Estimates, from a fitted model

Columns: ML-estimated formation enthalpy [eV atom⁻¹]; ML-estimated polycrystalline bulk modulus [gigapascals]; ML-estimated thermal conductivity [W m⁻¹ K⁻¹]
NaH2ClO = -1.5 23 1.85
Pt3Eu = -0.76 160 14.5
Mn2Y5P3O19 = -3.2 150 4.36
GdF2 = -3.8 80 3.36
BrLiO3 = -0.74 30 1.43
NbS3F23 = -2.1 7.1 1.17
CsO3 (space group I4/mcm, no. 140) = -0.68 16 0.84
CrCo2Si = -0.35 230 20.1
CaV2F12 = -3.0 19 1.48
AsBi5O10 = -1.3 66 1.10
PrTeBr = -1.9 40 0.97
HgSb2S4 = -0.27 25 0.84
BiTi2LiO6 = -2.6 100 1.75
ZrMgO3 = -3.5 160 7.3
RbBrO2F2 = -1.2 15 0.70
CuY2SrO5 = -3.1 130 2.77
EuI3 (space group C2/m, no. 12) = -1.5 16 0.97
SiBr3.4I0.6 (space group Pa-3, no. 205) = -0.9 8 0.65
Li3BF6 = -3.2 37 2.10
Os2Eu = -0.10 170 11.2
ScMo2 = -0.06 170 36.2
YB (space group Pm-3m, no. 221) = -0.52 90 30.2
Sr5As3 = -1.2 40 1.32
SI = 0.05 9 1.42
Mn2EuYb2Sb4 = -0.8 45 1.44
Br6Cs4Hg = -1.7 11 0.343
Sn2Co2S7 = -0.49 51 3.51
MoS2O9 (space group P2_1/c, no. 14) = -1.5 18 2.84
Al4Na9 (space group Cmcm, no. 63) = 0.03 16 26.3
SnAg2FeSe4 = -0.31 48 0.72
YSbS4 = -1.1 47 1.70
V2.85Hf0.15Si = -0.46 180 12.7